Output of a DFT surrogate for real and hypothetical materials (not calculations).

[ML-r2SCAN with HSE06 band edges] Ba₆ScAl(BO₃)₆ (R3̄), V_B center (remark: further charges may be stable): acceptor ionization energy (0/−1) = 2.35 eV
[ML-r2SCAN+rVV10, without spin-orbit coupling, averaged at 300 K, over all directions] GdPSe₃S (C2/m): direction-averaged hole mass = 1.25 m_0
[ML-r2SCAN+rVV10 with HSE06 band edges] TiAl(101)/Sc₂Si₂O₇(110) interface: n-type Schottky barrier = 1.50 eV
[ML-r2SCAN with HSE06 band edges] VB₂ contact on GaSb(110) (remark: this method failed a lab check): n-type Schottky barrier = 0.23 eV
[ML-r2SCAN+rVV10 with HSE06 band edges] Sr₂SnSe₄ (Ama2), Sr_Sn center, defect formation energy minimized over growth conditions (remark: further charges may be stable): defect formation energy E^f for a mid-gap Fermi level = 2.64 eV
[ML-r2SCAN meta-GGA] Rh₃Fe₂Au₂ (I4/mmm): estimated band gap = 0.00 eV
[ML-RPBE] CaFSb₂(131) surface (Cmcm): Ead of H using RPBE = 0.20 eV
[ML-r2SCAN meta-GGA] Sc₂GaO₄(001) surface (C2/c): VBM depth below vacuum = 5.59 eV
[ML-RPBE] TiBSe(100) surface (Pca2₁): Ead of O using RPBE = -0.39 eV
[ML-r2SCAN meta-GGA] interface between AlPb and a-HfO₂ (remark: a learned potential made the glass): unrelaxed W_sep = 1.13 J m⁻²
[ML-HSE06 + SOC] In₀.₅₆₂₅Ga₀.₄₃₇₅As–ZnSe₀.₆₂₅Te₀.₃₇₅ heterointerface on InP(001) (remark: this method failed a lab check): Ec(second layer) - Ec(first layer) = 0.81 eV
[ML-r2SCAN+D3] amorphous AsTe₃ (remark: a learned potential made the glass): estimated band gap (tail states excluded) = 0.90 eV
[ML-r2SCAN meta-GGA] Mg₄Hg₂Sb₆O₂₁ (C2/c): modulus of rigidity (G) = 67 GPa
[ML-r2SCAN+rVV10] Rh(001)/Mg-terminated MgB₂(0001) interface (remark: this method failed a lab check): work of separation (WoS) = 4.46 J m⁻²
[ML-r2SCAN+rVV10] amorphous Si₂₁.₄Sr₇.₅P₃.₉Al₂.₉O₆₄.₃ (remark: a learned potential made the glass): energy of formation = -3.03 eV/atom
[ML-r2SCAN+rVV10] C₁₆H₄₀CuN₁₄ (I4/m): ΔHf = -0.12 eV/atom